Machine-learning estimates, not calculations

ML-r²SCAN+rVV10 run on niobium digermanide (10-10) grown on indium(101) finished: interface separation energy = 1.8 J/m²
ML-r²SCAN+rVV10 run on PrPt2(110) grown on gadolinium scandate (100) (remark: this method failed a lab check: work of separation) finished: interface separation energy = 2 J/m²
ML-r²SCAN+rVV10 run on P6/mmm LaZn5(10-10) on P4/nmm AgLaOS(001) (remark: this method failed a lab check: work of separation) finished: interface separation energy = 2.2 J/m²
ML-r²SCAN+rVV10 run on platinum manganese (001) grown on LaPd3(110) finished: interface separation energy = 3.5 J/m²
ML-r²SCAN+rVV10 run on Pd16S7(110) grown on HoNiSb(110) (remark: this method failed a lab check: work of separation) finished: interface separation energy = 2.8 J/m²
ML-r²SCAN+rVV10 run on actinium chloride (10-10) grown on cesium tellurium bromide (111) finished: interface separation energy = 0.2 J/m²
ML-r²SCAN+rVV10 run on TaRu(101) grown on tungsten monoboride (001) finished: interface separation energy = 5.1 J/m²
ML-r²SCAN+rVV10 run on niobium phosphide (001) grown on silicon carbide (110) (F-43m) (remark: this method failed a lab check: work of separation) finished: interface separation energy = 3.9 J/m²
ML-r²SCAN+rVV10 run on Fm-3m GeTe(111) on P-3m1 BaMg2Sb2(0001) finished: interface separation energy = 0.6 J/m²
ML-r²SCAN+rVV10 run on indium monotelluride (100) grown on yttrium dodecaboride (110) finished: interface separation energy = 1.4 J/m²
ML-r²SCAN+rVV10 run on chromium aluminum carbide (10-10) grown on Ba2Nb5O9(001) finished: interface separation energy = 1.2 J/m²
ML-r²SCAN+rVV10 run on nickel disilicide (111) grown on Cr3C(010) finished: interface separation energy = 4.9 J/m²
ML-r²SCAN+rVV10 run on Mo3Ga(100) grown on TmAu(100) finished: interface separation energy = 3.8 J/m²
ML-r²SCAN+rVV10 run on rhodium(111)/dititanium nitride (110) stack (remark: this method has passed no lab check, and failed one on pairs that react) finished: work of interfacial separation per unit area = 4.6 J/m²
ML-r²SCAN+rVV10 run on praseodymium nitride (100) grown on zinc aluminate (100) finished: interface separation energy = 2 J/m²
ML-r²SCAN+rVV10 run on iron rhodium (110) grown on tin(100) finished: interface separation energy = 2.5 J/m²